Estimates, from a fitted model

# ML-estimated second-order elastic constant C11 [gigapascals]; ML-estimated bulk modulus [GPa]
Rb2LiBiH6 (space group Fm-3m), 30.2, 16.3
Sr9Ti38, 96, 61
Mn0.41Ni0.59, 199, 138
CaN, 106, 65
Tb2Cu0.05Ge2O6.95, 231, 143
Al3Ga4P7, 145, 88
Ni3CoSb2O9, 286, 185
DyFe1.28Mn0.72, 124, 86
CsZnF3 (space group Pm-3m), 109, 67
SrNbFe3F16, 54, 30.2
MnIrPdGe, 198, 179
NaHgH3, 31.7, 17.0
aluminum monoxide, 210, 127
YGa1.9Al0.1, 172, 75
Al0.8Co6.32Mo0.0088W0.8712, 283, 209
selenium hexafluoride, 8.9, 6.9